Machine-learning estimates, not calculations

C2/m SrBi2O4(100) on I4/mmm Ba2SnO4(001) / ML-r²SCAN+rVV10 / work per unit area to separate the interface into two free surfaces 0.3 J/m^2
Fd-3m Bi2Ir2O7(111) on C2/m TaSb2(10-1) / ML-r²SCAN+rVV10 / work per unit area to separate the interface into two free surfaces 1.4 J/m^2
AgMg(110) coating on TiO2(001) (brookite type) / ML-r²SCAN+rVV10 (remark: this method failed a lab check: a work of adhesion's change between two substrates) / reversible work per unit area to separate the interface into two free surfaces 1.1 J/m^2
cubic GaAs(110)/tetragonal InGaP2(100) [zincblende (110)] / ML-r²SCAN+rVV10 / work per unit area to separate the interface into two free surfaces 1.8 J/m^2
Pm-3m TiRu(110) on P21/m HfS3(001) / ML-r²SCAN+rVV10 (remark: this method failed a lab check: work of separation) / work per unit area to separate the interface into two free surfaces 2.3 J/m^2
cubic Laves phase HfMo2(111)/cubic SrTiO3(100) / ML-r²SCAN+rVV10 (remark: this method failed a lab check: work of separation) / work per unit area to separate the interface into two free surfaces 2.7 J/m^2
tetragonal Ta2B(101)/tetragonal Hf2Si(001) / ML-r²SCAN+rVV10 / work per unit area to separate the interface into two free surfaces 4.3 J/m^2
cubic Fe(110)/cubic NaF(100) / ML-r²SCAN+rVV10 (remark: this method failed a lab check: work of separation) / work per unit area to separate the interface into two free surfaces 0.4 J/m^2